Surrogate-model predictions

crystal & method & remark & work of separation W_sep [J/m^2] \\
\hline
HfW2(111) on a Ni3C(10-14) substrate & estimated r²SCAN+rVV10 & - & 5.6 \\
rhombohedral oxyfluoride-structured YOF(0001) covered by Sn(100) & estimated r²SCAN+rVV10 & this method failed a lab check: a work of adhesion's change between two substrates & 0.3 \\
Au(111) on a Cr2O3(0001) substrate & estimated r²SCAN+rVV10 & this method failed a lab check: work of separation & 1.1 \\
Cu3Au(100) on a cubic La(111) substrate & estimated r²SCAN+rVV10 & - & 2.7 \\
CdSnAs2(100) on a RuSe2(100) substrate & estimated r²SCAN+rVV10 & - & 1.1 \\
Fe(110) on a CuInSe2(110) substrate & estimated r²SCAN+rVV10 & this method failed a lab check: work of separation & 1.9 \\
TmIn3(100) on an Ir(110) substrate & estimated r²SCAN+rVV10 & - & 4.1 \\
CuBr(110) on a CuInSe2(110) substrate & estimated r²SCAN+rVV10 & - & 0.7 \\
P4/nmm SmSF(001) on I4/mmm Sr2ZnN2(001) & estimated r²SCAN+rVV10 & - & 1 \\
Fm-3m Pt(111) on Pnma SrCO3(101) & estimated r²SCAN+rVV10 & this method failed a lab check: work of separation & 0.7 \\
HfIr3(110) on a Nd2S3(101) substrate & estimated r²SCAN+rVV10 & this method failed a lab check: work of separation & 2.3 \\
HoHg(110) on a WO3(001) substrate & estimated r²SCAN+rVV10 & this method failed a lab check: work of separation & 2.4 \\
SrMg(110) on an AgAlS2(101) substrate & estimated r²SCAN+rVV10 & this method failed a lab check: work of separation & 1.5 \\
tetragonal PbTiO3(100) on a Co3O4(100) substrate & estimated r²SCAN+rVV10 & - & 2.5 \\
YB4(100) on a NdNbO4(010) substrate & estimated r²SCAN+rVV10 & this method failed a lab check: work of separation & 1.6 \\
Mo(110) on B-ended MgB2(10−14) (aluminium diboride structure) & estimated r²SCAN+rVV10 & this method has passed no lab check, and failed one on pairs that react & 3.4 \\